Pu2O(PO4)2 (space group Cmce), at 300 K by ML-DFT (r2SCAN) → upper cut-off frequency enclosing 90% of the integrated spectral thermal conductivity κ(ω) 174 cm⁻¹
monoclinic HfSeO (space group P21/m, #11), at a temperature of 300 K by ML-r²SCAN+rVV10 → upper cut-off frequency enclosing 90% of the integrated spectral thermal conductivity κ(ω) 159 cm⁻¹
monoclinic hafnium molybdenum oxide (HfMoO4) (space group C2/m, #12), at a temperature of 300 K by ML-r²SCAN+U → upper cut-off frequency enclosing 90% of the integrated spectral thermal conductivity κ(ω) 226 cm⁻¹
orthorhombic radium molybdenum oxide (RaMoO4) (space group Cmcm, #63), at a temperature of 300 K by ML-DFT (r2SCAN) → upper cut-off frequency enclosing 90% of the integrated spectral thermal conductivity κ(ω) 163 cm⁻¹
tetragonal Nb-Ru-Pd-Sn compound Nb2RuPdSn2 (space group I-42d, #122), at a temperature of 300 K by ML-DFT (r2SCAN) → upper cut-off frequency enclosing 90% of the integrated spectral thermal conductivity κ(ω) 135 cm⁻¹
monoclinic FeGdLa2BaO7 (space group C2/m, #12), at a temperature of 300 K by ML-r²SCAN+U → upper cut-off frequency enclosing 90% of the integrated spectral thermal conductivity κ(ω) 261 cm⁻¹
trigonal beryllium aluminum selenide (Be2Al2Se5) (space group P-3m1, #164), at a temperature of 300 K by ML-r²SCAN+rVV10 → upper cut-off frequency enclosing 90% of the integrated spectral thermal conductivity κ(ω) 122 cm⁻¹
BaV(PO4)2 (space group C2/m), at 300 K by ML-r²SCAN+U → upper cut-off frequency enclosing 90% of the integrated spectral thermal conductivity κ(ω) 385 cm⁻¹